ML estimates for materials that may not exist (not simulated directly)

[ML-r2SCAN + spin-orbit coupling] orthorhombic Cl4 Mg1 Pb1 (space group Cmc2₁): conduction-electron spin splitting = 86 meV
[ML-r2SCAN + spin-orbit coupling] monoclinic Br1 Cl2 Hg4 I2 (space group C2): conduction-electron spin splitting = 13 meV
[ML-r2SCAN + spin-orbit coupling] Ca5MnP4 (space group Cm): conduction-electron spin splitting = 0 meV
[ML-r2SCAN + spin-orbit coupling] triclinic C₂₈H₂₈Cl₂Sn₂ (space group P-1): conduction-electron spin splitting = 0 meV
[ML-r2SCAN + spin-orbit coupling] triclinic As2 Ba3 O2 Se6 (space group P-1): conduction-electron spin splitting = 0 meV
[ML-r2SCAN + spin-orbit coupling] Rb2IF7 (space group C2/c): conduction-electron spin splitting = 0 meV
[ML-r2SCAN + spin-orbit coupling] C13H13ClFSeO6 (space group P21): conduction-electron spin splitting = 0 meV
[ML-r2SCAN + spin-orbit coupling] monoclinic Ba2 Ce1 Li2 S5 (space group C2/m): conduction-electron spin splitting = 0 meV
[ML-r2SCAN + spin-orbit coupling] orthorhombic C₆H₃Br₃O₂ (space group P2₁2₁2₁): conduction-electron spin splitting = 0 meV
[ML-r2SCAN + spin-orbit coupling] monoclinic Ca1 Cs2 O7 V2 (space group P2₁/c): conduction-electron spin splitting = 0 meV
[ML-r2SCAN + spin-orbit coupling] Ga2Al4O9 (space group P3121): conduction-electron spin splitting = 0 meV
[ML-r2SCAN + spin-orbit coupling] C7H9AgCuN (space group C2/c): conduction-electron spin splitting = 0 meV
[ML-r2SCAN + spin-orbit coupling] orthorhombic Cl4 Cs3 K1 (space group Cmmm): conduction-electron spin splitting = 0 meV
[ML-r2SCAN + spin-orbit coupling] monoclinic Ca2 O6 Pt1 Te1 (space group C2/m): conduction-electron spin splitting = 0 meV
[ML-r2SCAN + spin-orbit coupling] RbLiB8O12F2 (space group P321): conduction-electron spin splitting = 0 meV
[ML-r2SCAN + spin-orbit coupling] trigonal F8 Ga2 Ge1 (space group P-3m1): conduction-electron spin splitting = 0 meV
[ML-r2SCAN + spin-orbit coupling] tetragonal Bi1 O8 Ta2 Tl1 (space group I-4): conduction-electron spin splitting = 66 meV
[ML-r2SCAN + spin-orbit coupling] K2NaGaP2 (space group Ibam): conduction-electron spin splitting = 0 meV
[ML-r2SCAN + spin-orbit coupling] orthorhombic Cl1 F3 Si1 (space group Cmc2₁): conduction-electron spin splitting = 0 meV
[ML-r2SCAN + spin-orbit coupling] triclinic H3 K1 O6 Se2 (space group P1): conduction-electron spin splitting = 9 meV
[ML-r2SCAN + spin-orbit coupling] tetragonal Br2 Cl3 Fr6 H1 (space group P4/mnc): conduction-electron spin splitting = 0 meV
[ML-r2SCAN + spin-orbit coupling] rhombohedral La1 Rb1 S2 (space group R-3m): conduction-electron spin splitting = 0 meV
[ML-r2SCAN + spin-orbit coupling] Ag3SbS4 (space group Pm): conduction-electron spin splitting = 0 meV
[ML-r2SCAN + spin-orbit coupling] orthorhombic Os1 Ru1 Si4 (space group Pnnm): conduction-electron spin splitting = 0 meV
[ML-r2SCAN + spin-orbit coupling] trigonal Ce1 I6 Na1 Rb1 (space group P-31c): conduction-electron spin splitting = 0 meV
[ML-r2SCAN + spin-orbit coupling] cubic Se1 Sr1 (space group Pm-3m): conduction-electron spin splitting = 0 meV
[ML-r2SCAN + spin-orbit coupling] orthorhombic Ga2 Se4 Y1 (space group Cccm): conduction-electron spin splitting = 0 meV
[ML-r2SCAN + spin-orbit coupling] monoclinic Fe1 O9 Ta3 (space group P2₁/m): conduction-electron spin splitting = 0 meV
[ML-r2SCAN + spin-orbit coupling] triclinic Cs1 H4 Na1 Ni1 (space group P-1): conduction-electron spin splitting = 0 meV
[ML-r2SCAN + spin-orbit coupling] Mg3HfSi2O9 (space group P21/c): conduction-electron spin splitting = 0 meV
[ML-r2SCAN + spin-orbit coupling] Ca3Zr3MoN8 (space group R-3m): conduction-electron spin splitting = 0 meV
[ML-r2SCAN + spin-orbit coupling] triclinic Cd4 Mg1 S6 Te3 Zn4 (space group P-1): conduction-electron spin splitting = 0 meV